Surrogate-model predictions for real and hypothetical materials (not calculations)

Calculations on Cu2MgSiSe2S2 (C2) with ML-r2SCAN yield a m_e* of 0.231 m0.
Calculations on hexagonal CuGd₃SiS₇ (P6₃, hexagonal) with ML-r2SCAN yield a m_e* of 1.32 m0.
With ML-r²SCAN+U, we obtain for Ca2CoTaO6 (P21/c) a m_e* of 0.84 m0.
Calculations on tetragonal SiY₄S₈ (I-4m2, tetragonal) with ML-r2SCAN yield a m_e* of 0.64 m0.
Calculations on trigonal VYCsF₆ (P3m1, trigonal) with ML-r²SCAN+U yield a m_e* of 0.61 m0.
Calculations on Sb2Se2S (R3m) with ML-r²SCAN+rVV10 yield a m_e* of 0.226 m0.
With ML-r²SCAN+rVV10, we obtain for orthorhombic TaNa₃Te₂S₂ (Fmm2, orthorhombic) a m_e* of 1.01 m0.
Calculations on rhombohedral BeMg₄Sr₃Te₈ (R3m, rhombohedral) with ML-r²SCAN+rVV10 yield a m_e* of 0.44 m0.
With ML-r2SCAN, we obtain for orthorhombic HfCu₂BaS₄ (I222, orthorhombic) a m_e* of 0.85 m0.
Calculations on C16H14Se6Zn (P21) with ML-r²SCAN+rVV10 yield a m_e* of 3.5 m0.
Calculations on monoclinic PuCeCu₂S₄ (P2/m, monoclinic) with ML-r2SCAN yield a m_e* of 11.4 m0.
With ML-r²SCAN+rVV10, we obtain for Si6H8ClN (Pnma) a m_e* of 1.41 m0.
With ML-r²SCAN+U+rVV10, we obtain for monoclinic PdMnRbCl₆ (Cm, monoclinic) a m_e* of 1.84 m0.
With ML-r2SCAN, we obtain for Na4Sc3InO8 (R-3m) a m_e* of 0.60 m0.
With ML-r²SCAN+rVV10, we obtain for C6H6AgF3O5 (P-1) a m_e* of 4.7 m0.
Calculations on Ca2MnSb2 (Cmc21) with ML-r2SCAN yield a m_e* of 0.50 m0.